Properties predicted by machine learning (not calculations).

When I4mm BaSrTi2O6(110) [perovskite (100)] on F-43m GaAs(110), fit 2 is calculated with ML-r2SCAN+rVV10 with HSE06 band edges, the valence band step from GaAs to BaSrTi2O6 is -2.52 eV. When the cubic BaTe(100)/cubic Cu3VS4(100) interface, lattice match 2 is calculated with ML-r2SCAN+rVV10 with HSE06 band edges, the valence band step from Cu3VS4 to BaTe is 0.82 eV. When the trigonal HfS2(0001)/TiO2(110) [P42/mnm] interface, lattice match 2 is calculated with ML-r2SCAN+rVV10 with HSE06 band edges, the valence band step from TiO2 to HfS2 is 1.41 eV. We ran ML-r2SCAN+rVV10 with HSE06 band edges on the cubic GaSb(100)/tetragonal Ba2CaWO6(110) interface and found that its valence band step from Ba2CaWO6 to GaSb is 3.76 eV. We ran ML-r2SCAN+rVV10 with HSE06 band edges on P21/c SrBiO3(011) on Fm-3m SrSe(100) and found that its valence band step from SrSe to SrBiO3 is -0.20 eV. We ran ML-r2SCAN+rVV10 with HSE06 band edges on Pnma Sb2S3(100) on Fm-3m LiI(100) and found that its valence band step from LiI to Sb2S3 is 0.13 eV. We ran ML-r2SCAN+rVV10 with HSE06 band edges on P41212 SiO2(100) on P-3m1 BaMg2Sb2(0001) and found that its valence band step from BaMg2Sb2 to SiO2 is -4.25 eV. We ran ML-r2SCAN+rVV10 with HSE06 band edges on P-3m1 Mg3Sb2(01-11) on P42/mnm SnO2(101), fit 4 and found that its valence band step from SnO2 to Mg3Sb2 is 3.35 eV.